Output of a DFT surrogate for real and hypothetical materials (not simulated directly):

Cu6AgGe4As2Ir3Pt (P-4m2) by ML-r²SCAN -> bulk elastic modulus 157 GPa
melt-quenched amorphous (ZrO2)0.472(HfO2)0.404(B2O3)0.124 by ML-r²SCAN (remark: a learned potential made the glass) -> static dielectric constant 17.8
Cu(001) on Ca-ended CaTiO3(010) (orthorhombic perovskite structure) by ML-r2SCAN+rVV10 with HSE06 band edges -> n-type Schottky barrier height 0.96 eV
TiIr on CdS(000-1) by ML-r²SCAN -> interface energy per unit area -0.15 J/m^2